1. amorphous Hf57S24Ta19 oxide: ML-r²SCAN+rVV10 (remark: a learned potential made the glass) formation energy E_f -3.13 eV/atom